Estimates, from a fitted model

YNi1.6Cu2.4In (F-43m, #216) — ML-estimated lattice constant: 7.08 Å